Calculated results with some random noise added

crystal; space group; case; functional; remark; result
sapphire (aluminum(III) oxide); -; C_Al-La_Al; approximate HSE06; -; binding energy (positive if they attract) (C_Al(+1) + La_Al(0) → C_Al–La_Al(+1)) 0.85 eV
wolfram; -; migration of the Cr_W–V_W pair; approximate r2SCAN; The final single points moved r2SCAN's barrier by +0.25 eV, so it depends on the k-points, or on which electronic state a run finds; migration barrier (in all three dimensions) 1.75 eV
indium monophosphide; -; Se_P-V_P; approximate HSE06; the host may rearrange around Se_P–v_P(0); binding energy (positive if they attract) (between neutral defects) 0.53 eV
quartz (silicon(IV) oxide); P3₂21, trigonal; V_Si-Liᵢ; approximate HSE06; "the host may rearrange around v_Si–Li_i(-1); the host may rearrange around v_Si(-2)"; binding energy (positive if they attract) (v_Si(-2) + Li_i(+1) → v_Si–Li_i(-1)) 3.87 eV
2H-moly disulfide; P6₃/mmc, hexagonal; P_S-P_S; approximate HSE06; P_S–P_S(0) has its parts in two layers; binding energy (positive if they attract) (P_S(-1) + P_S(-1) + 2 h⁺ → P_S–P_S(0)) 0.31 eV
β-trisilicon tetranitride; P6₃/m, hexagonal; B_Si-Ge_Si; approximate HSE06; some electrons of B_Si–Ge_Si(-3) may be the host's own; binding energy (positive if they attract) (Fermi level at the conduction band's bottom) -0.77 eV
fluorite-type calcium difluoride; -; Co hopping between interstitial positions, q=+2, unpaired electrons: 3; approximate HSE06; By the program's test, r2SCAN's top is a crossing of two electronic states, and not a smooth saddle; migration barrier (in all three dimensions) 2.48 eV
hafnium(IV) oxide; Pca2₁, orthorhombic; F_O-La_Hf; approximate HSE06; -; binding energy (positive if they attract) (F_O(+1) + La_Hf(0) → F_O–La_Hf(+1)) -0.13 eV